Estimated by a model fitted to DFT

## tetragonal Ga₂AsP(001) [zincblende (100)]/cubic ZnS(110) interface
ML-estimated r²SCAN+rVV10 results
W_sep: 0.65 J m⁻²

## Cu(001) on BaWO4(001) (scheelite structure)
ML-estimated r²SCAN+rVV10 results
remark: this method failed a lab check: a work of adhesion's change between two substrates
W_sep: 0.72 J m⁻²

## cubic NbC(100)/cubic RuAl(110) interface
ML-estimated r²SCAN+rVV10 results
W_sep: 3.16 J m⁻²

## cubic CoSi₂(110)/NaCl-type PaN(100) interface
ML-estimated r²SCAN+rVV10 results
W_sep: 2.79 J m⁻²

## B2 PrCd(110)/monoclinic Ga₂Se₃(010) interface
ML-estimated r²SCAN+rVV10 results
remark: this method failed a lab check: work of separation
W_sep: 1.84 J m⁻²

## orthorhombic SnWO₄(010)/tetragonal Cu₂CdSnS₄(103) interface
ML-estimated r²SCAN+rVV10 results
W_sep: 0.45 J m⁻²

## Rh(001)/Y₂SiO₅(001) (X2 oxyorthosilicate structure)
ML-estimated r²SCAN+rVV10 results
remark: this method failed a lab check: a work of adhesion's change between two substrates
W_sep: 1.3 J m⁻²

## R3m MoS2(0001) on P63/mmc InGaO3(0001)
ML-estimated r²SCAN+rVV10 results
W_sep: 0.29 J m⁻²

## orthorhombic YSi(010)/CaF2-type NiSi₂(111) interface
ML-estimated r²SCAN+rVV10 results
W_sep: 2.06 J m⁻²

## Ru(0001)/Ta-terminated Ta₂AlC(0001) (211 MAX structure)
ML-estimated r²SCAN+rVV10 results
remark: this method has passed no lab check, and failed one on pairs that react
W_sep: 5.97 J m⁻²

## hexagonal AuSn(0001)/tetragonal Zr₅Te₄(100) interface
ML-estimated r²SCAN+rVV10 results
W_sep: 1.33 J m⁻²

## hexagonal Yb₃Si₅(101̄1)/tetragonal Ti₂N(110) interface
ML-estimated r²SCAN+rVV10 results
W_sep: 3.63 J m⁻²